# Predictions of a model fitted to DFT for known or invented materials

[ML-DFT (r2SCAN)] Sr on CdTe(001): interface energy per unit area = -3.78 J/m²
[ML-DFT (r2SCAN)] Au on a GaN(101̄0) substrate: interface energy per unit area = 1.50 J/m²
[ML-DFT (r2SCAN)] VP₄ on a diamond(001) substrate: interface energy per unit area = 3.77 J/m²
[ML-DFT (r2SCAN)] Y3Ge5 on GaN(10-10): interface energy per unit area = 0.47 J/m²
[ML-DFT (r2SCAN)] HfGa₂ on a CdSe(101̄0) substrate: interface energy per unit area = 0.44 J/m²
[ML-DFT (r2SCAN)] Ca₅Ag₃ on an AlP(001) substrate: interface energy per unit area = -0.65 J/m²
[ML-DFT (r2SCAN)] WC on a BeTe(001) substrate: interface energy per unit area = 2.83 J/m²
[ML-DFT (r2SCAN)] Be on an In₂AsP(001) substrate: interface energy per unit area = 1.46 J/m²
[ML-DFT (r2SCAN)] HfC on 4H-SiC(000-1): interface energy per unit area = 1.69 J/m²
[ML-DFT (r2SCAN)] Y3Si5 on In2AsP(001): interface energy per unit area = -0.07 J/m²
[ML-DFT (r2SCAN)] MoIr3 on GaAs(110): interface energy per unit area = 1.31 J/m²
[ML-DFT (r2SCAN)] AuGa2 on CdZnTe2(110): interface energy per unit area = 0.57 J/m²